crystal; functional; remark; formation energy [eV/atom]
a-SiO2-MgO-Al2O3 (36.3 mol% MgO and 17 mol% Al2O3, balance SiO2); ML-r²SCAN; a learned potential made the glass; -2.98
a-Ga2O3-Y2O3 (34 mol% Y2O3, balance Ga2O3); ML-r²SCAN; a learned potential made the glass; -2.72
a-MgO-Ta2O5-SiO2 (22 mol% SiO2 and 15.6 mol% Ta2O5, balance MgO); ML-r²SCAN; a learned potential made the glass; -2.95
a-MgO-GeO2-La2O3 (36.5 mol% GeO2 and 10.5 mol% La2O3, balance MgO); ML-r²SCAN; a learned potential made the glass; -2.78
amorphous Si65Al35 oxynitride with 40% N; ML-r²SCAN; a learned potential made the glass; -2.15
a-Si0.57Sc0.43O1.17N0.41; ML-r²SCAN; a learned potential made the glass; -2.70
a-Te57Se28Sb8Si7; ML-r²SCAN+D3; a learned potential made the glass; -0.01
a-Si47S28Se16Ga9; ML-r²SCAN+D3; a learned potential made the glass; -0.34
a-La2O3-Al2O3-SiO2 (18.2 mol% Al2O3 and 18.2 mol% SiO2, balance La2O3); ML-r²SCAN; a learned potential made the glass; -3.46
a-Al2O3-SrO-SiO2 (37.9 mol% Al2O3 and 13.8 mol% SiO2, balance SrO); ML-r²SCAN; a learned potential made the glass; -3.18
a-Se65S27P5Ga3; ML-r²SCAN+D3; a learned potential made the glass; 0.01
amorphous As93Y7 oxide; ML-r²SCAN; a learned potential made the glass; -1.90